Estimates for ideal, clean interfaces

the Fe(110)–PtSi(111) interface was studied in ML-predicted r2SCAN+rVV10 (remark: this method has passed no lab check, and failed one on pairs that react), where its separation work equals 3.5 J/m2.
cubic Cs2TeBr6(111) on top of orthorhombic SnS(100) was studied in ML-predicted r2SCAN+rVV10, where its ideal work of separation (W_sep) equals 0.25 J/m2.
hexagonal TiB2(10-12) on top of bcc Cs(100) was studied in ML-predicted r2SCAN+rVV10, where its ideal work of separation (W_sep) equals 1.21 J/m2.
Within ML-predicted r2SCAN+rVV10, orthorhombic Ag3Sn(001) on top of hexagonal LaCu2(10-10) is found to have an ideal work of separation (W_sep) of 2.18 J/m2.
P63/mcm Hf5Ge3(10-10) on Pnma SrSnO3(001) was studied in ML-predicted r2SCAN+rVV10 (remark: this method failed a lab check: work of separation), where its ideal work of separation (W_sep) equals 3.91 J/m2.
Within ML-predicted r2SCAN+rVV10, rhombohedral CuFeO2(01-12) on top of SnSe(010) (Cmcm) is found to have an ideal work of separation (W_sep) of 0.65 J/m2.
Within ML-predicted r2SCAN+rVV10, tetragonal InGaAs2(100) [zincblende (110)] on top of δ-ZnCl2(010) is found to have an ideal work of separation (W_sep) of 0.63 J/m2.
hexagonal Ti(10-11) on top of tetragonal Hf5Te4(100) was studied in ML-predicted r2SCAN+rVV10, where its ideal work of separation (W_sep) equals 1.89 J/m2.
P6222 TaGe2(10-11) on Pnma PbBr2(001) was studied in ML-predicted r2SCAN+rVV10 (remark: this method failed a lab check: work of separation), where its ideal work of separation (W_sep) equals 0.73 J/m2.
Within ML-predicted r2SCAN+rVV10, monoclinic TaSe3(10-2) on top of zinc-blende BeTe(110) (remark: this method failed a lab check: work of separation) is found to have an ideal work of separation (W_sep) of 0.18 J/m2.
Within ML-predicted r2SCAN+rVV10, tetragonal Ta2B(101) on top of tetragonal NbP(001) is found to have an ideal work of separation (W_sep) of 4.61 J/m2.
tetragonal CuAl2(101) on top of hexagonal V2AlC(0001) was studied in ML-predicted r2SCAN+rVV10, where its ideal work of separation (W_sep) equals 4.08 J/m2.
C15 YRh2(100) on top of rhombohedral RbSmO2(10-14) was studied in ML-predicted r2SCAN+rVV10 (remark: this method failed a lab check: work of separation), where its ideal work of separation (W_sep) equals 1.49 J/m2.
cubic CdS(110) on top of orthorhombic BaPbO3(001) was studied in ML-predicted r2SCAN+rVV10, where its ideal work of separation (W_sep) equals 1.13 J/m2.
Within ML-predicted r2SCAN+rVV10, L12 VIr3(100) on top of TiO2(110) (P42/mnm) (remark: this method failed a lab check: work of separation) is found to have an ideal work of separation (W_sep) of 2.2 J/m2.
Within ML-predicted r2SCAN+rVV10, tetragonal CoSn2(110) on top of fluorite-type PrH2(111) is found to have an ideal work of separation (W_sep) of 1.44 J/m2.